Surrogate-model predictions

## shcherbinaite-structured V₂O₅ (001) covered by Pd (111)
ML-estimated r2SCAN+rVV10 results
remark: this method failed a lab check: a work of adhesion's change between two substrates
separation work: 0.8 J/m2

## GeO₂ (110) [P4₂/mnm] with an IrSi (010) [Pnma] overlayer
ML-estimated r2SCAN+rVV10 results
remark: this method failed a lab check: work of separation
ideal work of separation (W_sep): 2.5 J/m2

## SnSe (100) [Pnma] with an AlTaO₄ (001) [Pbcn] overlayer
ML-estimated r2SCAN+rVV10 results
ideal work of separation (W_sep): 0.3 J/m2

## Fm-3m HfC(100) on P-3m1 SrMg2As2(0001)
ML-estimated r2SCAN+rVV10 results
remark: this method failed a lab check: work of separation
ideal work of separation (W_sep): 0.9 J/m2

## Fm-3m TaC(100) on Pbam Ca2SnO4(101)
ML-estimated r2SCAN+rVV10 results
remark: this method failed a lab check: work of separation
ideal work of separation (W_sep): 1.3 J/m2

## Cmc21 K2Se3(110) on Fm-3m Li2Se(111)
ML-estimated r2SCAN+rVV10 results
ideal work of separation (W_sep): 0.2 J/m2

## P6/mmm HfB2(10-11) on Fm-3m ZrO2(110)
ML-estimated r2SCAN+rVV10 results
remark: this method failed a lab check: work of separation
ideal work of separation (W_sep): 2.1 J/m2

## NaCl (100) [Fm3̄m] with a CrB (010) [Cmcm] overlayer
ML-estimated r2SCAN+rVV10 results
remark: this method failed a lab check: work of separation
ideal work of separation (W_sep): 0.6 J/m2

## CuCl (110) [F4̄3m] with a Cu₂O (111) [Pn3̄m] overlayer
ML-estimated r2SCAN+rVV10 results
ideal work of separation (W_sep): 0.9 J/m2

## Pm-3m LaSn3(111) on C2/m TaAs2(20-1)
ML-estimated r2SCAN+rVV10 results
ideal work of separation (W_sep): 1.6 J/m2

## Hf (101̄0) [P6₃/mmc] with a MoP (101̄0) [P6̄m2] overlayer
ML-estimated r2SCAN+rVV10 results
ideal work of separation (W_sep): 4.4 J/m2

## Ti₂C (111) [Fd3̄m] with a Ti₂GaN (0001) [P6₃/mmc] overlayer
ML-estimated r2SCAN+rVV10 results
ideal work of separation (W_sep): 5.6 J/m2